## Cr5SeBr8Cl5 [Cm]
ML-r2SCAN+U+rVV10 results
formation energy: -1.11 eV per atom

## TiMo17S36(0001) [P-6m2]
ML-r2SCAN+rVV10 results
surface energy: 0.16 J/m²

## bilayer CoOCl
ML-r2SCAN+rVV10 results
remark: this method failed a lab check
work of separation: 0.244 J/m²

## C7H10O5 [P21]
ML-r2SCAN results
remark: without LO-TO splitting
highest zone-center phonon: 3263 cm⁻¹

## Li3PO4 (110)/W (110) interface
ML-r2SCAN+rVV10 with HSE06 band edges results
electron barrier: 4.23 eV

## Ba2Sr2Ta2O9 [Cc], Ta-on-Ba antisite defect
ML-HSE06 results
remark: further charges may be stable
transition level above valence band (+1/0): 4.54 eV

## MgPdSi2 [Cmcm]
ML-PBEsol results
phonon-limited resistivity at 300 K: 18.0 μΩ cm

## PtCuZn2 [Pmmn], (001) surface
an ML model of the study of adsorption in HSE06+D4 (starting from r2SCAN's structures) results
adsorption energy of H by HSE06+D4: -0.30 eV

## CdHgTe2 [Pna21]
ML-r2SCAN+rVV10 results
mean lattice thermal conductivity with one isotope of each element at 300 K by the Boltzmann equation in r2SCAN: 0.55 W/(m K)

## ScS (scandium monosulfide) [Fm-3m], (S_Sc + Sc_S) defect complex, charge: 0
ML-r2SCAN results
energy to exchange two nearby atoms: 9.77 eV

## Ca3SbI3 [Pm-3m], Sb self-interstitial, growth conditions most conducive to defect formation
ML-r2SCAN+rVV10 with HSE06 band edges results
remark: further charges may be stable
formation energy with Fermi level in mid gap: 2.38 eV

## MnCr2TeO8 [Cmmm]
ML-r2SCAN+U results
remark: without LO-TO splitting
highest zone-center phonon: 796 cm⁻¹

## BaP2O6 (barium metaphosphate) [P-3]
ML-r2SCAN results
electronic permittivity: 2.74

## Ba2Zn5Co2Cu2 [P31m]
ML-r2SCAN results
shear modulus: 22.2 GPa

## Ba2RaIn2O6 [C2/c]
ML-HSE06 results
predicted band gap: 2.65 eV

## Rb2S2 (rubidium disulfide) [P-62m]
ML-HSE06 results
electronic permittivity: 2.88

## Zn7Tc8GeC6 [R32]
ML-r2SCAN results
phonon-limited resistivity at 300 K: 79 μΩ cm

## C11H20AuClN4O [P-1], O self-interstitial
ML-HSE06 results
remark: further charges may be stable
transition level above valence band (+1/0): 0.46 eV

## Gd2CoGeO6 [P21/c]
ML-HSE06, on the structure from r2SCAN results
electronic permittivity: 4.29

## Zn4Pd3RuF24 [P31m]
ML-r2SCAN and HSE06 results
static dielectric constant: 5.71

## amorphous Al70Na15Ge9Mg6 oxide
ML-r2SCAN results
remark: a learned potential made the glass
static dielectric constant: 8.3

## W (tungsten) [P63/mmc], dilute solid solution of magnesium
ML-r2SCAN results
heat of solution from its element: 1.64 eV

## CeFeSi2 [Cmcm], neutral Si monovacancy, Si-rich
ML-r2SCAN results
formation energy: 1.86 eV

## C5Zr5N4 [P-3m1]
ML-PBEsol results
formation energy: -1.01 eV per atom

## amorphous Sb59Y41 oxide
ML-HSE06 results
remark: a learned potential made the glass
predicted gap with tail states: 3.99 eV

## amorphous Si0.56Al0.32W0.12O1.354N0.404
ML-r2SCAN results
remark: a learned potential made the glass
static dielectric constant: 6.96

## β-Al0.25In0.5Ga1.25O3/β-AlInxGa1−xO3 (x = 0.25) heterojunction, pseudomorphic on β-In0.25Ga1.75O3(−201)
an ML model of a dielectric-dependent hybrid + spin-orbit coupling results
remark: this method failed a lab check
hole barrier from the first layer into the second: 0.37 eV

## PtSn/diamond (100) metal-semiconductor junction
ML-r2SCAN with HSE06 band edges results
remark: this method failed a lab check
electron barrier: 4.59 eV

## largely disordered Al3Pt/a-HfO2
ML-r2SCAN results
remark: a learned potential made the glass; this method failed a lab check
effective work function: 3.47 eV

## BaIn2F8 [C2/m]
ML-r2SCAN results
static dielectric constant: 9.9

## PbTi5Bi6(021) [C2/m]
ML-r2SCAN results
work function: 4.17 eV

## Dy3Sc3PSe4N [P-6m2]
ML-r2SCAN results
remark: 4f levels left out
predicted band gap: 0.00 eV